Values estimated by a neural network for materials that may not exist.

ML-r2SCAN+rVV10 run on As3Br2ClF24 (P1) finished: electron band mass = 13.8 m_0